About these data: all values are estimated by a machine-learned model of the named method and are neither calculated nor measured. Some random noise has been added.

Question: For Al(111) on C40-type TaSi2(11-21) with F impurities at 5.2e14 cm⁻² trapped beneath the film (remark: this method has passed no lab check, and failed one on pairs that react), what is the relaxed work of separation (impurity left on the energetically preferred surface) in surrogate r2SCAN+rVV10? Answer: about 1.6 J/m².
Turning to Co(0001) on Al-ended 211 MAX-type Ti2AlC(0001) with H impurities at 6.9e14 cm⁻² trapped beneath the film (remark: not checked against measurements), the surrogate r2SCAN work of separation amounts to 3.69 J/m².
The short answer is that the surrogate r2SCAN+rVV10 film-substrate work of separation (including relaxation, with the impurity remaining on the surface where it is more stable) for a film of Ag(111) on C-ended tungsten carbide-type WC(0001) with C at 7.8 atoms per nm² at the interface (remark: this method has passed no lab check, and failed one on pairs that react) is 0.6 J/m2.
The table lists the surrogate r2SCAN+rVV10 interfacial work of separation (both surfaces relaxed, impurity retained by the one that binds it more strongly) for the Au(111)/ζ-Fe2N-type W2C(111) interface with F at 0.92 monolayer coverage (remark: this method has passed no lab check, and failed one on pairs that react) as about 0.33 J/m2.
Evaluating the relaxed work of adhesion for VSi-ended A15-type V3Si(001) coated with Cr(110), with an amount of B equivalent to 1/3 ML at the boundary (remark: not checked against measurements) with surrogate r2SCAN gives 4.5 J/m2.
[surrogate r2SCAN] The relaxed work of separation for rutile-type IrO2(110) covered first with 7.5 Cl atoms per square nanometre and then with Pd(111) (remark: not checked against measurements) is 0.6 J/m2.
The surrogate r2SCAN+rVV10 data give the relaxed interfacial work of separation for the Rh(111)/α-silicon nitride-type Si3N4(0001) junction incorporating 5.8 F atoms per square nanometre (remark: this method failed its lab check) as about 0.5 J/m².
Question: For Cd(0001) on ReB2(10-10) (rhenium diboride structure) with 1.2e15 Mn atoms per square centimetre where the two meet (remark: this method has passed no lab check, and failed one on pairs that react), what is the relaxed interfacial work of separation in surrogate r2SCAN+rVV10? Answer: about 3.3 J/m².
Q: What is the surrogate r2SCAN+rVV10 interfacial work of separation (both surfaces relaxed, impurity retained by the one that binds it more strongly) for an interface holding 8.7e14 atoms/cm² of F between Mo(110) and CrB-type NbB(111) (remark: this method has passed no lab check, and failed one on pairs that react)? A: 1.5 J/m2.
Q: What is the surrogate r2SCAN relaxed work of separation (impurity left on the energetically preferred surface) for the interface between Nb(110) and SrO-ended cubic perovskite-type SrTiO3(001) containing N impurities at 5.9e14 cm⁻² (remark: not checked against measurements)? A: 1.2 J/m2.
With exchange and correlation described by surrogate r2SCAN, the relaxed work of adhesion for an interface holding 11.7 atoms of F per square nanometre between Au(001) and WB(112) (α-MoB structure) (remark: not checked against measurements) is 0.1 J/m².
Surrogate r2SCAN+rVV10 | an overlayer of Ru(0001) on zircon-type YVO4(100) with 5.6 atoms/nm² of N at the buried interface (remark: this method failed a lab check: a work of adhesion's change between two substrates) | separation energy per unit area (after relaxation, impurity kept on the side that minimizes the energy) | about 0.8 J/m2
Next is an overlayer of Al(001) on TaSi2(0001) (C40 structure) with S at 2/3 monolayer coverage at the buried interface (remark: not checked against measurements), where surrogate r2SCAN puts the relaxed work of separation at 0.8 J/m².
Surrogate r2SCAN+rVV10 | the TiN(001)/zinc blende-type SiC(110) junction incorporating 8.4e14 H atoms per square centimetre (remark: this method failed its lab check) | impurity-modified work of separation | about 0.9 J/m²
Applied to Cr(110) deposited over a sheet density of 8.8e14 O atoms per cm² on MgO(001) (rock salt structure) (remark: this method failed a lab check: a work of adhesion's change between two substrates), surrogate r2SCAN+rVV10 gives the relaxed separation energy per unit area as 0.69 J/m².
